Crystal; Symmetry; Method; Result
Be4HgSi5As10; C2; ML-r2SCANh; optical permittivity ε_opt 10.3
spinel CdLu2S4; -; ML-DFT (r2SCAN); high-frequency dielectric constant ε∞ (r2SCAN) 5.65
C7H5BrO3; P-1; ML-r2SCAN and r2SCAN+rVV10; optical permittivity ε_opt 3.15
PHCN; P2_13; ML-DFT (r2SCAN); high-frequency dielectric constant ε∞ (r2SCAN) 3.63
ScVMoO7; Pnma; ML-DFT (r2SCAN); optical permittivity ε_opt 3.72
InTa2Pr2SbO12; R-3; ML-r2SCANh; optical permittivity ε_opt 4.12
CaTi2O5; P-1; ML-HSE06, on the structure from r2SCANh; HSE06 electronic dielectric constant 4.34
NaK3H4; Pm-3m; ML-DFT (r2SCAN); optical permittivity ε_opt 2.57
CaYO3; Immm; ML-hybrid DFT (HSE06); optical permittivity ε_opt 3.30
ScAsTe3; R3; ML-DFT (r2SCAN); optical permittivity ε_opt 16.3
TlKO2; I4_1/amd; ML-hybrid DFT (HSE06); optical permittivity ε_opt 4.49
α-lanthanum scandium borate; -; ML-DFT (r2SCAN); optical permittivity ε_opt 3.55
AuMoCaO5; P2_1; ML-HSE06, on the structure from r2SCAN; HSE06 electronic dielectric constant 4.30
IrTaAlO6; C2/m; ML-HSE06, on the structure from r2SCAN; optical permittivity ε_opt 6.06
Ca2RuO4 (dicalcium ruthenate); Pbca; ML-hybrid DFT (HSE06); optical permittivity ε_opt 4.84
FeMn3Ca9N10; P-1; ML-DFT (r2SCAN); optical permittivity ε_opt 8.1